Surrogate-model predictions

Crystal  Symmetry  System  Functional  Remark  Result
antiferrodistortive SrTiO₃  -  Crᵢ–Ba(Sr)  ML-HSE06 hybrid DFT  -  binding energy (energy released on pairing) for Ba(Sr)× + Crᵢ• → (Ba(Sr)-Crᵢ)• -0.09 eV
wurtzite ZnO  -  interstitial vanadium diffusion, net charge +5  ML-estimated r2SCAN meta-GGA  -  migration barrier 1.54 eV
zincblende SiGe  F4̄3m  Naᵢ–O(Ge), an ordered alloy  surrogate HSE06 hybrid DFT  -  binding energy (energy released on pairing) for O(Ge)′′ + Naᵢ• → (O(Ge)-Naᵢ)′ 1.57 eV
wurtzite AlN  -  Ta(Al)–Mg(Al)  ML-estimated HSE06 hybrid DFT  -  binding energy (energy released on pairing) for Mg(Al)′ + Ta(Al)× → (Mg(Al)-Ta(Al))′ 0.12 eV
4H-SiC  P6₃mc  Hᵢ–Sr(Si)  ML-HSE06 hybrid DFT  -  binding energy (energy released on pairing) for Sr(Si)′′ + Hᵢ• → (Sr(Si)-Hᵢ)′ 2.59 eV
β-Si₃N₄  -  Zr(Si)–B(Si)  ML-estimated HSE06 hybrid DFT  -  binding energy (energy released on pairing) for B(Si)′ + Zr(Si)′ → (B(Si)-Zr(Si))′′ -0.11 eV
diamond cubic Si  -  Sb(Si)–Re(Si)  ML-estimated HSE06 hybrid DFT  -  binding energy (energy released on pairing) for Re(Si)× + Sb(Si)• → (Re(Si)-Sb(Si))• 0.28 eV
alpha-quartz SiO₂  -  Oᵢ–N(O)  ML-estimated HSE06 hybrid DFT  -  binding energy (energy released on pairing) for E_F at the CBM -1.53 eV
monoclinic HfZrO₄  Pc  La(Zr)–Ga(Zr), an ordered alloy  ML-predicted HSE06 hybrid DFT  shallow levels aren't counted  ε(0/2−) − E_v 1.29 eV
monoclinic ZrO₂  -  Ta(Zr)–Lu(Zr)  surrogate HSE06 hybrid DFT  -  binding energy (energy released on pairing) for Lu(Zr)′ + Ta(Zr)• → (Lu(Zr)-Ta(Zr))× 0.25 eV
wurtzite GaN  -  Y(Ga)–P(N)  ML-estimated HSE06 hybrid DFT  shallow levels aren't counted  ε(5+/4+) − E_v 0.04 eV
CdTe  F-43m  N migration by the interstitial mechanism, zinc-blende, charge -3  ML-r2SCAN meta-GGA  -  migration barrier 1.31 eV